compound, theory, remark, electron barrier from the first layer into the second [eV]
"AlSb0.5625P0.4375/Ga0.1875In0.8125P heterostructure, (001) orientation, at the in-plane lattice constant of GaP0.5Sb0.5", ML-HSE06 with spin–orbit coupling, this method failed a lab check, -0.28